A fitted model's guesses for real and hypothetical materials.

CaRhF6 (space group R-3, rhombohedral), neutral Ca vacancy, Ca-rich
functional: ML-DFT-r2SCAN
formation energy: 11.20 eV

amorphous SiO2–HfO2 dielectric stack incorporating a layer of Nd–Ga–O with cation fractions of 75% Nd and 25% Ga
functional: ML-DFT-r2SCAN
remark: a learned potential made the glass; this method failed a lab check; the HfO2 is largely crystalline
Vth shift: -0.461 V

Pd3B/Ge(111) interface
functional: ML-r²SCAN with HSE06 band edges
remark: this method failed a lab check
electron injection barrier: 0.66 eV

Pt7Cu/GaAs(001) interface
functional: ML-DFT-r2SCAN
interfacial energy per unit area (γ_int): -0.18 J/m²